Machine-learning estimates, not calculations

Formula & Space group & System & Functional & Remark & Thermodynamic charge transition level (-1/-3) from the valence band [eV] \\
\hline
monoclinic HfO2 & P21/c & P on the Hf site paired with substitutional Sr on the Hf sublattice & ML-HSE06 & shallow levels aren't counted & 4.56 \\